Provenance: each value below was estimated by a machine-learned model emulating the named method, and none was calculated or measured. Some random noise has been added.

Here the binding energy of the complex for neutral defects (energy cost of separating the pair) for substitutional Cl adjacent to substitutional vanadium in silicon-I is given by ML-HSE06 as 2.0 eV.
The ML-HSE06 functional places the E_bind for neutral pair from neutral constituents (positive means attraction) for iron incorporated on the germanium sublattice next to the aluminum interstitial in zincblende Si0.5Ge0.5 (alloy in an ordered configuration) at about 3.16 eV.
The ML-HSE06 prediction for the binding energy (positive if they attract) (between neutral defects) of a H–Li defect pair ($\mathrm{H_{i}}$–$\mathrm{Li_{i}}$) in diamond-cubic germanium (Fd$\bar{3}$m) is 0.7 eV.
For a substitutional nitrogen atom where BeAu (relaxed from COD 1510595) meets Si(100) (remark: an idealized interface), the ML-r2SCAN interfacial segregation energy (energy at the preferred interface site, taking the semiconductor interior as zero) is -1.9 eV.
Density functional theory with ML-HSE06 puts the full dissociation energy (cost of separating the cluster into a vacancy and individual dopants, all neutral) for the Mg3BeV complex in diamond-cubic germanium (Fd-3m, No. 227) at 3.8 eV.
This section concerns Al(001) in contact with β-gallia-structured Ga2O3(010) across an interface containing fluorine at a coverage of 1/2 ML (remark: not checked against measurements), whose work of adhesion (energy per area to part the interface into relaxed surfaces, leaving the impurity where the energy is lower) in ML-r2SCAN is 2.1 J/m2.
The value we adopt for the ML-r2SCAN bulk-to-interface segregation energy of zinc on the Si sublattice at the Si(111) face beneath a layer of IrGa (remark: an idealized interface) is about -1.3 eV.
Based on ML-HSE06, the binding energy E_b for neutral defects (positive if bound) for interstitial Au neighboring an As substitutional in diamond (C) is estimated at about 2.28 eV.
The predicted segregation energy per dopant atom for substitutional antimony on the Si site placed at the V3Si-on-Si(110) interface (remark: an idealized interface), using ML-r2SCAN, is -0.59 eV.
As for a substitutional P impurity at the Al site paired with Na in an interstitial position in 2H-AlN, the binding energy (positive if they attract) (between neutral defects) with ML-HSE06 comes out at about 1.3 eV.
The predicted association energy (neutral pair from neutral constituents, > 0 is attractive) for the complex formed by cobalt at the boron position and the molybdenum interstitial in cubic boron arsenide, using ML-HSE06, is 1.89 eV.
